Output of a DFT surrogate for materials that may not exist (not first-principles results):

Q: What does ML-hybrid DFT (HSE06) give for Ba₂BiInO₆ (C2/m)?
A: The high-frequency dielectric constant ε_∞ is 4.6.

Task: estimate the ML-r²SCANh result for BeI2Cl (C2).
Answer: high-frequency dielectric constant ε_∞ 3.3

Q: What does ML-DFT (r2SCAN) give for B2O3 (I-43d)?
A: The clamped-ion permittivity ε_∞ computed with the r2SCAN functional is 2.1.

Task: estimate the ML-DFT (r2SCAN) result for CdO₆Sr₂Te (P2₁/c).
Answer: high-frequency dielectric constant ε_∞ 3.8

Q: What does ML-hybrid DFT (HSE06) give for GdIrMg₃O₈Sr₂ (R3m)?
A: The high-frequency dielectric constant ε_∞ is 4.0.

Q: What does ML-DFT (r2SCAN) give for As₃CuLi₂Sr₃ (Cmcm)?
A: The clamped-ion permittivity ε_∞ computed with the r2SCAN functional is 8.

Task: estimate the ML-hybrid DFT (HSE06) result for SrPbGeO4 (R-3m).
Answer: high-frequency dielectric constant ε_∞ 3.8

Q: What does ML-hybrid DFT (HSE06) give for zinc hydroxyfluoride (Pnma)?
A: The high-frequency dielectric constant ε_∞ is 2.6.

Q: What does ML-r²SCAN and r²SCAN+rVV10 give for antimony pentoxide (Pnma)?
A: The high-frequency dielectric constant ε_∞ is 4.0.

Task: estimate the ML-hybrid DFT (HSE06) result for tantalum oxytrifluoride (P2₁2₁2₁).
Answer: high-frequency dielectric constant ε_∞ 2.9

Q: What does ML-hybrid DFT (HSE06) give for Ba₄Ga₄O₉ (P31m)?
A: The high-frequency dielectric constant ε_∞ is 3.6.

Q: What does ML-hybrid DFT (HSE06) give for BaMgMnTe₃ (Cmcm)?
A: The high-frequency dielectric constant ε_∞ is 6.9.

Q: What does ML-hybrid DFT (HSE06) give for AgS₄ScZr (Imma)?
A: The high-frequency dielectric constant ε_∞ is 7.1.

Q: What does ML-DFT (r2SCAN) give for K₇Li₈NaO₈ (I4/mmm)?
A: The high-frequency dielectric constant ε_∞ is 2.8.

Task: estimate the ML-DFT (r2SCAN) result for AlNaSe₂ (I4/mcm).
Answer: high-frequency dielectric constant ε_∞ 5.0

Q: What does ML-DFT (r2SCAN) give for Cs₂O₉Pb₈S (Pmc2₁)?
A: The clamped-ion permittivity ε_∞ computed with the r2SCAN functional is 4.8.